Wherever a method is named below, the value is a machine-learned estimate of what it would give, not a calculation or measurement. Some random noise has been added.

As for an interstitial Cu atom at the plane of contact between Pt2Ga3 and Si(111) (remark: an idealized interface), the dopant segregation energy (best interface site relative to the semiconductor interior, negative if the interface is preferred) with ML-estimated r2SCAN comes out at -1.7 eV.
The ML-estimated r2SCAN value of the separation energy per unit area (after relaxation, impurity kept on the side that minimizes the energy) for the Fe(110)/α-MoB-type MoB(112) junction incorporating N at 1/3 monolayer coverage (remark: not checked against measurements) is 3.3 J/m2.
For reference, the ML-estimated HSE06 association energy (energy released on pairing, with all species neutral) for Sc at an interstitial site in the first coordination shell of an extra Mn atom between lattice sites in Si is 1.0 eV.
Estimated pair stabilization energy (energy saved by combining two neutral defects into a neutral complex) for the 1NN complex of one Ti atom in place of a host Al atom with an interstitial B atom in α-Al2O3 (ML-estimated HSE06): about 2.5 eV.
The table lists the ML-estimated r2SCAN+rVV10 work of separation (relaxed, with the impurity staying on whichever surface gives the lower energy) for the Ag(111)-on-Ta-ended TaN(0001) (ε-TaN structure) interface carrying 5.4e14 Mg atoms per square centimetre (remark: this method has passed no lab check, and failed one on pairs that react) as 2.51 J/m².
Within ML-estimated r2SCAN+rVV10, the relaxed work of separation (impurity left on the energetically preferred surface) for Rh(111) on LaAlO3(10-14) (rhombohedral perovskite structure) with Cl at 10.7 atoms per nm² where the two meet (remark: this method failed a lab check: a work of adhesion's change between two substrates) comes to 0.96 J/m2.
